# ML estimates for real and hypothetical materials (not first-principles results)

Ba3SrAl4B4O16 [Cmmm] by ML-r²SCAN → hole density of states mass 7.4 m_e
Ti4FeGa2O [P-3m1] by ML-r²SCAN → log moment slope with log volume 2.39
Na2YUSe4 [P2/m] by ML-r2SCAN+rVV10 shifted to the HSE06 gap → efficiency of an ideal solar cell 0.5 μm thick by direct absorption 28.2 %
GaLa2Pd9 [P4/mmm] by ML-r²SCAN → interband ε2 (2 eV) 22.6